Output of a DFT surrogate for known or invented materials (not simulated directly)

Co3NiN (Pm-3m), (310) surface / ML-RPBE / RPBE-calculated hydrogen adsorption energy ΔE_H* -0.52 eV
I4/m Ga2Te5(100) on I4/mmm SnF4(001) / ML-r2SCAN+rVV10 with HSE06 band edges / VBO (Ga2Te5 relative to SnF4) 5.18 eV
Fm-3m SrS(100) on Cmce Bi2TeO6(010) / ML-r2SCAN+rVV10 (remark: this method failed a lab check) / W_sep 1.07 J/m2
tetragonal ZrNi2Si2 (#139) / ML-r2SCAN / electrical resistivity at 300 K 11.9 μΩ-cm
trigonal Nb3Se2 (#164) / ML-r2SCAN+rVV10 (remark: without LO-TO splitting) / top zone-centre optical mode 284 1/cm
monoclinic Si3Zr2N4 (#12), (001)-oriented surface / ML-r2SCAN / work function 4.65 eV
Pr2TiN3 (C2/c), (110) surface / ML-r2SCAN / work function 2.48 eV
Hf(0001) on NbSi2(0001) (C40 structure) / ML-r2SCAN+rVV10 (remark: this method failed a lab check) / W_sep 4.47 J/m2
Re(10-11)/TiAl3(101) / ML-r2SCAN+rVV10 (remark: this method failed a lab check) / W_sep 5.02 J/m2
amorphous Si73Fe20B3Zr4 / ML-r2SCAN (remark: a learned potential made the glass) / energy of formation from the elements 0.07 eV atom⁻¹
tetragonal Mg3Cr2F12 (#113) / ML-r2SCAN (remark: without LO-TO splitting) / top zone-centre optical mode 665 1/cm
TlCuO2 (R-3m) / ML-PBEsol / bulk modulus K 103 GPa
interface of Si0.71875Ge0.28125 with Si0.5Ge0.5 grown on Ge(001) / ML-HSE06 + spin-orbit coupling (remark: this method failed a lab check) / CBO (Si0.5Ge0.5 relative to Si0.71875Ge0.28125) 0.21 eV
orthorhombic NbFe15Mo3Pd (#47) / ML-r2SCAN / electrical resistivity at 300 K 41.4 μΩ-cm
amorphous Nb0.57Si0.43O0.91N0.91 / ML-r2SCAN+rVV10 (remark: a learned potential made the glass) / energy of formation from the elements -1.93 eV atom⁻¹
CuAu3(110)/Ga2AsP(112) [zincblende (110)] / ML-r2SCAN+rVV10 (remark: this method failed a lab check) / W_sep 1.72 J/m2
amorphous Si33Al26Sn23Ga18 oxide / ML-r2SCAN+rVV10 (remark: a learned potential made the glass) / density 3.99 g/cm³
tetragonal ZnAs2 (#96), Si_As defect, defect formation energy minimized over growth conditions / ML-r2SCAN with HSE06 band edges (remark: further charges may be stable) / formation energy (E_F = E_g/2) 1.07 eV
orthorhombic BaMo3S6 (#38) / ML-r2SCAN+rVV10 / electron effective mass m* 1.41 m_e
rhombohedral Sr3(AsO4)2 (#166), (01-15)-oriented surface / ML-r2SCAN / surface energy γ 0.75 J/m2
amorphous In45Co37W18 oxide / ML-r2SCAN with HSE06's shift (remark: a learned potential made the glass; this method failed a lab check) / predicted band gap energy by the Tauc method 3.59 eV
Nd2O3(0001)/SnF4(001) heterointerface / ML-r2SCAN+rVV10 with HSE06 band edges (remark: 4f levels left out) / VBO (Nd2O3 relative to SnF4) 4.76 eV
orthorhombic Ga3S4 (#44) / ML-r2SCAN+rVV10 / electron effective mass m* 0.47 m_e
Al0.6875Ga0.3125N/GaAs on Al0.1875Ga0.8125N(0001) / ML-HSE06 + spin-orbit coupling (remark: this method failed a lab check) / VBO (Al0.6875Ga0.3125N relative to GaAs) -1.38 eV
monoclinic SiN2O7 (#7) / an ML model of an optimally tuned hybrid with spin-orbit coupling / predicted band gap 7.64 eV
cubic CdZn3Se4 (#215), (100)-oriented surface / ML-r2SCAN / IP 5.76 eV
tetragonal PrPO4 (#141), (100)-oriented surface / ML-r2SCAN+rVV10 (remark: 4f levels left out) / IP 7.28 eV
interface of β-Al0.25In0.25Ga1.5O3 with β-Al1.25Ga0.75O3 grown on β-Al0.5Ga1.5O3(010) / an ML model of a dielectric-dependent hybrid + spin-orbit coupling (remark: this method failed a lab check) / CBO (β-Al1.25Ga0.75O3 relative to β-Al0.25In0.25Ga1.5O3) 1.37 eV
CrO2(100)/WSe2(0001) / ML-r2SCAN+rVV10 (remark: this method failed a lab check) / W_sep 0.39 J/m2
Y5Sn3/Si(100) contact, with interfacial Sb / ML-r2SCAN with HSE06 band edges (remark: this method failed a lab check) / barrier height Φ_Bn 0.18 eV
TlTaSi3O9 (P-6c2), at 300 K / ML-r2SCAN / lattice thermal conductivity without isotope scattering 1.39 W m-1 K-1
VTe2–monolayer MoTe2 interface / ML-r2SCAN+rVV10 with HSE06 band edges (remark: this method failed a lab check) / barrier height Φ_Bn 1.02 eV